Machine-learning estimates, not calculations

Crystal	Symmetry	System	Method	Remark	Result
rutile SnO2	-	nearest-neighbour configuration of Sr occupying one Sn site and substitutional Sc on the Sn site	surrogate HSE06	shallow levels aren't counted	thermodynamic charge transition level (0/-1) from the valence band 1.19 eV
wurtzite BeO	-	substitutional Cl on the O site and substitutional Li on the Be site side by side	ML-predicted HSE06	-	binding energy when E_F lies at the valence band's top 1.43 eV
zinc-blende SiGe	-	nearest-neighbor pair of a H_i interstitial and Pd at a Si site, an ordered alloy	estimated HSE06	-	binding energy associated with Pd_Si(0) + H_i(-1) → Pd_Si–H_i(-1) 0.9 eV
HfZrO4	Pc	V_Hf vacancy beside W on the Hf site, an ordered alloy	ML-HSE06	shallow levels aren't counted	ε(-5/-7) measured down from the conduction band edge 0.12 eV
corundum (Al2O3)	-	Be on Al's site next to C on O's site	surrogate HSE06	shallow levels aren't counted	ε(-1/-2) above the valence band maximum 4.69 eV
silicon	-	nearest-neighbour pair of interstitial Si and Pd substituting for Si	estimated HSE06	-	binding energy for E_F pinned at the valence band's top 1.39 eV
monoclinic HfO2	-	substitutional Ag on the Hf site directly beside Si substituting for Hf	ML-HSE06	shallow levels aren't counted	thermodynamic +1/0 level above the valence band 0.51 eV
BN	P63/mmc	interstitially diffusing Cr with charge +1, hexagonal	ML-estimated r2SCAN	-	activation energy for migration 0.24 eV
rhombohedral LaAlO3	-	Ca substituting for La in the first coordination shell of Li on the La sublattice	ML-predicted HSE06	shallow levels aren't counted	E(+2/+1) − E_VBM 0.05 eV
hexagonal GaN	-	Ag_Ga-Sn_Ga pair	ML-HSE06	-	binding energy of the pair in charge state +1 0.12 eV
4H-SiC	P63mc	I on C's site next to vanadium (V, which isn't a vacancy) on Si's site	ML-predicted HSE06	shallow levels aren't counted	transition level above valence band (+2/+1) 2.14 eV
2H-WSe2	-	1NN complex of a single As atom replacing Se with Fe substituting for W	estimated HSE06	-	binding energy (positive if they attract) (Fermi level at the valence band's top) 0.18 eV
monoclinic ZrO2	P21/c	Fe_i interstitial beside a fluorine interstitial	ML-estimated HSE06	shallow levels aren't counted	thermodynamic 0/-1 level above the valence band 3.91 eV
α-quartz SiO2	P3221	complex of a single Be atom replacing Si and the C-on-O substitution at nearest-neighbour separation	ML-estimated HSE06	-	binding energy in the neutral charge state 5.38 eV
wurtzite ZnO	-	interstitial Y atoms carrying total charge +3	ML-HSE06	-	migration barrier 1.1 eV
zinc-blende ZnTe	-	La on Zn's site next to Si on Zn's site	estimated HSE06	shallow levels aren't counted	thermodynamic charge transition level (+1/-1) from the valence band 1.91 eV
wurtzite AlN	P63mc	first-neighbour pair formed by the Ge_Al substitutional defect and an interstitial Na atom	ML-predicted HSE06	shallow levels aren't counted	E_C − ε(+2/0) 1.66 eV
hcp Ru	-	Te_Ru–V_Ru complex	estimated r2SCAN	-	migration barrier 2.41 eV
bixbyite Y2O3	-	complex of a single Cu atom replacing Y and Fe substituting for Y at nearest-neighbour separation	ML-estimated HSE06	-	fixed-charge binding energy for Cu_Y(+1) + Fe_Y(+1) → Cu_Y–Fe_Y(+2) 0.56 eV
crystalline InGaZnO4, with Ga and Zn ordered in rows	-	Si_Ga-Co_i complex	estimated HSE06	-	binding energy (positive if they attract) (Si_Ga(+1) + Co_i(+1) → Si_Ga–Co_i(+2)) -0.3 eV
orthorhombic Si2N2O	-	nearest-neighbor pair of a Sc atom occupying a Si site and P on the Si site	ML-estimated HSE06	-	binding energy (positive if they attract) (P_Si(-3) + Sc_Si(-1) → P_Si–Sc_Si(-4)) -1.19 eV
alpha-quartz GeO2	-	Li_i defect and a vacancy on the O sublattice side by side	estimated HSE06	-	equilibrium binding energy at mid-gap 0 eV
HfSiO4	I41/amd	tantalum replacing a hafnium atom next to an extra, interstitial hydrogen atom	ML-estimated HSE06	-	binding energy for E_F pinned at the conduction band's bottom -0.59 eV
BAs	F-43m	interstitial Ca atom, q = +2, zinc-blende	ML-r2SCAN	-	migration enthalpy 1.87 eV
2H-MoS2	-	first-neighbour pair formed by an interstitial Na atom and substitutional La on the Mo site	ML-HSE06	-	defect-pair binding energy for La_Mo(-1) + Na_i(+1) → La_Mo–Na_i(0) 0.44 eV
diamond (C)	-	O on C's site next to Sb on C's site	ML-estimated HSE06	-	binding energy for E_F pinned at mid-gap 3.14 eV
rutile TiO2	P42/mnm	Mn on Ti's site next to interstitial F	ML-estimated HSE06	shallow levels aren't counted	ε(-1/-2) above the valence band maximum 1.8 eV
zinc-blende GaSb	F-43m	interstitial Cr next to interstitial Cu	ML-HSE06	-	neutral complex dissociation energy 0.34 eV
zinc-blende AlAs	-	interstitial O with charge -2	estimated r2SCAN	-	migration barrier 2.08 eV
zinc-blende ZnS	F-43m	chlorine at a sulfur site paired with interstitial cobalt	ML-HSE06	-	binding energy of the pair in charge state +2 -0.39 eV